Surrogate-model predictions

1. diamond, complex of S at a C site and substitutional Te on the C sublattice: ML-estimated HSE06 binding energy for E_F pinned at the valence band's top -4.65 eV
2. HfZrO4 in Pc, Sr on Hf's site next to interstitial C, an ordered alloy: estimated HSE06 stabilization energy of the pair in Sr_Hf(-1) + C_i(+4) → Sr_Hf–C_i(+3) 1.21 eV
3. 4H-SiC in P63mc, P occupying one Si site and a single In atom replacing Si on neighbouring sites: estimated HSE06 binding energy (positive if they attract) (between neutral defects) 3.3 eV
4. hexagonal La2O3, first-neighbour pair formed by interstitial Cu and C substituting for O: ML-HSE06 association energy for C_O(-2) + Cu_i(+1) → C_O–Cu_i(-1) 1.36 eV
5. rutile GeO2 in P42/mnm, nearest-neighbour configuration of the Ca-on-Ge substitution and C substituting for O: surrogate HSE06 binding energy associated with C_O(+6) + Ca_Ge(-1) → C_O–Ca_Ge(+5) 4.94 eV
6. ferroelectric orthorhombic HfO2, Sr occupying one Hf site next to the Sn_Hf substitutional defect: ML-estimated HSE06 energy gain upon Sn_Hf(0) + Sr_Hf(+1) → Sn_Hf–Sr_Hf(+1) 0.37 eV
7. cubic GaAs, Zn_Ga substitutional defect and Fe substituting for Ga side by side: ML-HSE06 complex binding energy for total charge -1 0.02 eV
8. germanium, nearest-neighbor pair of a F atom at an interstitial site and Sn in place of one Ge atom: ML-estimated HSE06 charge-conserving binding energy for Sn_Ge(0) + F_i(+1) → Sn_Ge–F_i(+1) -0.02 eV
9. alpha-quartz SiO2 in P3221, Y_Si-V_O complex: surrogate HSE06 reaction energy gain for Y_Si(-1) + v_O(+2) → Y_Si–v_O(+1) 4.91 eV
10. InGaZnO4 in P2/m, nearest-neighbour pair of one O atom in an interstitial position and one Cr atom in an interstitial position, an ordered alloy: estimated HSE06 binding energy (positive if they attract) (Cr_i(+3) + O_i(+1) → Cr_i–O_i(+4)) -0.27 eV
11. wurtzite AlN, O-on-N substitution and a single O atom replacing N on neighbouring sites: ML-estimated HSE06 binding energy for all-neutral constituents 1.51 eV
12. monoclinic Ga2O3, empty Ga lattice site immediately neighbouring C substituting for O: ML-predicted HSE06 energy lowering upon pairing, C_O(+4) + v_Ga(-3) → C_O–v_Ga(+1) 6.07 eV
13. Si2N2O in Cmc21, Co_i interstitial beside Ge replacing a Si atom: surrogate HSE06 neutral-state association energy 1 eV
14. zinc-blende InP in F-43m, As_In substitution paired with an extra, interstitial Ni atom: ML-estimated HSE06 binding energy in the neutral charge state 0.56 eV
15. Cu2O in Pn-3m, nearest-neighbor pair of an O vacancy and a Si_O substitution: ML-HSE06 charge-conserving binding energy for Si_O(0) + v_O(0) → Si_O–v_O(0) 0.29 eV
16. zinc-blende SiGe, complex of the Se_Ge substitutional defect and In occupying one Ge site at nearest-neighbour separation, an ordered alloy: estimated HSE06 fixed-charge binding energy for In_Ge(-1) + Se_Ge(0) → In_Ge–Se_Ge(-1) 0.28 eV